Calculated results with some random noise added

{"formula": "zinc-blende SiGe", "sg": "F-43m", "case": "B on Ge's site next to P on Ge's site, an ordered alloy", "xc": "approximate DFT-HSE06", "binding energy for Fermi energy at the valence band edge (energy cost of separating the pair) [eV]": 0.39}
{"formula": "monoclinic zirconia", "case": "Cl interstitial migration, q = -1", "xc": "approximate DFT-r2SCAN", "remark": "The r2SCAN search in 240 sites also met a path whose top is at only about 1.1 eV", "2D migration barrier in the (1 0 0) plane [eV]": 1.65}
{"formula": "alpha-gallium nitride", "case": "interstitial H atom complexed with a N self-interstitial", "xc": "approximate DFT-HSE06", "trap level Et − Ev (+2/+1) [eV]": 0.03}
{"formula": "rhombohedral perovskite lanthanum aluminate", "case": "Ca substitutional on La complexed with a Hf substitutional on Al", "xc": "approximate DFT-HSE06", "binding energy for Fermi energy at the conduction band edge (energy cost of separating the pair) [eV]": 0.03}